Machine-learning estimates, not calculations

Pm-3m NdCd(100) on P-3m1 AgScSe2(10-14)
functional: estimated r²SCAN+rVV10
remark: this method failed a lab check: work of separation
interfacial work of separation: 2.07 J m⁻²

hexagonal MgB2 (10-11)/tetragonal Zr3Te (110)
functional: estimated r²SCAN+rVV10
interfacial work of separation: 3.61 J m⁻²

face-centered cubic Au (100)/TiO2 (110) [P42/mnm]
functional: estimated r²SCAN+rVV10
remark: this method failed a lab check: work of separation
interfacial work of separation: 0.61 J m⁻²

cubic SrMg (110)/cubic Ta3Al2C (100)
functional: estimated r²SCAN+rVV10
interfacial work of separation: 2.31 J m⁻²